Estimates for ideal, clean interfaces

Q: What does ML-r2SCAN+rVV10 give for CdSe(110) [F-43m]/RbHoSe2(10-14) [R-3m]?
A: The work of separation per unit area is 0.51 J/m2.

Task: estimate the ML-r2SCAN+rVV10 result for Ce(111) in contact with Co-terminated CoSi(111) (FeSi type) (remark: this method has passed no lab check, and failed one on pairs that react).
Answer: interface separation energy 3.33 J/m2

Q: What does ML-r2SCAN+rVV10 give for SrTl(110) [Pm-3m]/Co2MnSn(100) [Fm-3m]?
A: The work of separation per unit area is 2.56 J/m2.

Q: What does ML-r2SCAN+rVV10 give for Pd(100) [Fm-3m]/ScTe(10-11) [P63/mmc]?
A: The work of separation per unit area is 3.78 J/m2.

Task: estimate the ML-r2SCAN+rVV10 result for Mo2N(100) [I41/amd]/Fe3Al(100) [Fm-3m].
Answer: work of separation per unit area 5.34 J/m2

Task: estimate the ML-r2SCAN+rVV10 result for TaRu(101) [P4/mmm]/Pt2Ge(10-11) [P-62m].
Answer: work of separation per unit area 4.1 J/m2

Task: estimate the ML-r2SCAN+rVV10 result for Re(0001) [P63/mmc]/ThRh3(100) [Pm-3m].
Answer: work of separation per unit area 5.03 J/m2

Q: What does ML-r2SCAN+rVV10 give for Sr3V2O8(01-12) [R-3m]/LiO(11-20) [P63/mmc]?
A: The work of separation per unit area is 1.25 J/m2.

Q: What does ML-r2SCAN+rVV10 give for Sr(111) in contact with NaCl(110) (rock salt type) (remark: this method failed a lab check: a work of adhesion's change between two substrates)?
A: The interface separation energy is 0.45 J/m2.

Task: estimate the ML-r2SCAN+rVV10 result for Co2Al9(101) [P21/c]/Ti5Al2C3(0001) [R-3m].
Answer: work of separation per unit area 4.11 J/m2

Task: estimate the ML-r2SCAN+rVV10 result for Co2AlSi2(0001) [P-3m1]/Sr(10-11) [P63/mmc].
Answer: work of separation per unit area 2.27 J/m2

Q: What does ML-r2SCAN+rVV10 give for Zn(0001) [P63/mmc]/InSb(111)A [F-43m] (remark: this method failed a lab check: work of separation)?
A: The work of separation per unit area is 0.7 J/m2.